These calculated values have been blurred a little, so none is exact.

The electron tunneling barrier obtained with approximate r²SCAN with hybrid band edges for the Si–a-MgO0.86N0.1 interface (remark: a learned potential made the glass; this method failed its lab check) is about 0.7 eV.
Modelling a Pd contact on GaN(000-1) (remark: this method failed its lab check) with approximate r²SCAN with HSE06 band edges, one finds that the Schottky barrier height for electrons is about 1.87 eV.
The approximate r²SCAN with HSE06 band edges value of the Schottky barrier height for electrons for a Ho contact on BAs(001) (remark: this method failed a lab check: a barrier's change between two contacts on one III–V crystal; this method failed a lab check: a barrier's change between two nitrides or other such compounds on Si or Ge; 4f levels left out) is about 1.58 eV.
If approximate r²SCAN+rVV10 with HSE06 band edges is used for cubic ZrO2(110) with a Nb5Si3(110) overlayer (remark: this method failed a lab check: a barrier's change between two metals on one substrate), the resulting Schottky barrier height for electrons is about 1.13 eV.
Evaluating the Schottky barrier height for electrons for a Co2Si contact on GaP(100) (remark: this method failed a lab check: a barrier's change between two contacts on one III–V crystal; this method failed a lab check: a barrier's change between two nitrides or other such compounds on Si or Ge) with approximate r²SCAN with HSE06 band edges gives 1.97 eV.
The value we adopt for the approximate r²SCAN+rVV10 with HSE06 band edges Schottky barrier height for electrons of P21/m Ta2Se3(10-1) on R3m GeTe(11-20) (remark: this method failed a lab check: a barrier's change between two metals on one substrate) is 0.28 eV.
For reference, the approximate r²SCAN+rVV10 with HSE06 band edges Schottky barrier height for electrons for Sb2Te3 monolayer in contact with NiSi2(111) (remark: this method failed a lab check: a barrier's change between two contacts, against spectra) is about -0.3 eV.
Checked the approximate r²SCAN with HSE06 band edges Schottky barrier height for electrons for a CaSi2 contact on AlN(000-1) (remark: this method failed its lab check) and got 2.09 eV.
The approximate r²SCAN+rVV10 with HSE06 band edges result for the Schottky barrier height for electrons of Pm-3m PrMg(110) on Ama2 Sr2GeSe4(100) (remark: this method failed a lab check: a barrier's change between two metals on one substrate; 4f levels left out) is 0.74 eV.
